Estimated by a model fitted to DFT

With ML-predicted r²SCAN+rVV10, we obtain for strontium stannate (001) with a cerium(001) overlayer (remark: this method failed a lab check: a work of adhesion's change between two substrates) an interfacial cleavage energy of 3.7 J/m2.
With ML-predicted r²SCAN+rVV10, we obtain for Sr-terminated SrVO₃(001) with a Pt₃Sn(111) overlayer (remark: this method has passed no lab check, and failed one on pairs that react) an interfacial cleavage energy of 1.3 J/m2.
Calculations on zinc antimonate (100) [P4₂/mnm] covered by barium chloride (100) [Pnma] with ML-predicted r²SCAN+rVV10 yield a work of separation (WoS) of 0.8 J/m2.
With ML-predicted r²SCAN+rVV10, we obtain for I4/mmm Ba2SnO4(001) on P4mm BaTiO3(110) a work of separation (WoS) of 0.6 J/m2.
Calculations on Ca(111) on BaWO4(101) (scheelite structure) with ML-predicted r²SCAN+rVV10 (remark: this method failed a lab check: a work of adhesion's change between two substrates) yield an interfacial cleavage energy of 0.8 J/m2.
With ML-predicted r²SCAN+rVV10, we obtain for Pnnm RuP2(010) on Pnma BaI2(001) a work of separation (WoS) of 0.5 J/m2.
Calculations on tantalum oxynitride (100) [P2₁/c] covered by Nb₂Se₃(101̄) [P2₁/m] with ML-predicted r²SCAN+rVV10 (remark: this method failed a lab check: work of separation) yield a work of separation (WoS) of 0.5 J/m2.
With ML-predicted r²SCAN+rVV10, we obtain for corundum-type indium oxide (011̄2) with a nickel monoaluminide (110) overlayer (remark: this method failed a lab check: a work of adhesion's change between two substrates) an interfacial cleavage energy of 2 J/m2.
Calculations on bismuth oxyselenide (112) [I4/mmm] covered by Co₂MnSi(110) [Fm3̄m] with ML-predicted r²SCAN+rVV10 (remark: this method failed a lab check: work of separation) yield a work of separation (WoS) of 1.4 J/m2.
Calculations on CsCuO(110) [Cmcm] covered by tungsten carbide (112̄0) [P6̄m2] with ML-predicted r²SCAN+rVV10 (remark: this method failed a lab check: work of separation) yield a work of separation (WoS) of 0.6 J/m2.
With ML-predicted r²SCAN+rVV10, we obtain for ScAlN₂(010) [Pmc2₁] [wurtzite (10-10)] covered by diiridium phosphide (110) [Fm3̄m] (remark: this method failed a lab check: work of separation) a work of separation (WoS) of 2.4 J/m2.
Calculations on Fm-3m HfC(100) on Pbam Y4C5(010) with ML-predicted r²SCAN+rVV10 yield a work of separation (WoS) of 1.9 J/m2.
With ML-predicted r²SCAN+rVV10, we obtain for tetragonal zirconia-type hafnium oxide (101) with a bismuth(0001) overlayer (remark: this method failed a lab check: a work of adhesion's change between two substrates) an interfacial cleavage energy of 0.3 J/m2.
Calculations on I4/mmm TiAl3(001) on Pnma PdGe(101) with ML-predicted r²SCAN+rVV10 yield a work of separation (WoS) of 2.8 J/m2.
With ML-predicted r²SCAN+rVV10, we obtain for lead chlorofluoride (001) [P4/nmm] covered by silver selenate (111) [Fddd] a work of separation (WoS) of 0.4 J/m2.
With ML-predicted r²SCAN+rVV10, we obtain for R-3m Bi3Se4(0001) on R-3m CaCN2(01-12) (remark: this method failed a lab check: work of separation) a work of separation (WoS) of 0.3 J/m2.
Calculations on strontium yttrium oxide (100) [Pnma] covered by copper(111) [Fm3̄m] with ML-predicted r²SCAN+rVV10 (remark: this method failed a lab check: work of separation) yield a work of separation (WoS) of 0.8 J/m2.
With ML-predicted r²SCAN+rVV10, we obtain for mercuric fluoride (100) [Fm3̄m] covered by zirconium trialuminide (001) [I4/mmm] (remark: this method failed a lab check: work of separation) a work of separation (WoS) of 3.9 J/m2.
With ML-predicted r²SCAN+rVV10, we obtain for gallium(II) sulfide (0001) [P6₃/mmc] covered by PtCoO₂(0001) [R3̄m] (remark: this method failed a lab check: work of separation) a work of separation (WoS) of 1.9 J/m2.
With ML-predicted r²SCAN+rVV10, we obtain for CZTS(100) [I4̄] covered by tantalum phosphide (001) [I4₁md] (remark: this method failed a lab check: work of separation) a work of separation (WoS) of 2.6 J/m2.
With ML-predicted r²SCAN+rVV10, we obtain for rubidium chloride (100) [Fm3̄m] covered by calcium oxide (100) [Fm3̄m] a work of separation (WoS) of 0.4 J/m2.
Calculations on Sr₄P₂O(001) [I4/mmm] covered by CoPt(001) [P4/mmm] with ML-predicted r²SCAN+rVV10 (remark: this method failed a lab check: work of separation) yield a work of separation (WoS) of 1.9 J/m2.
With ML-predicted r²SCAN+rVV10, we obtain for dirhodium phosphide (110) [Fm3̄m] covered by palladium(110) [Fm3̄m] a work of separation (WoS) of 3.8 J/m2.
With ML-predicted r²SCAN+rVV10, we obtain for magnesium tungstate (010) [P2/c] covered by indium monoselenide (0001) [R3m] a work of separation (WoS) of 0.3 J/m2.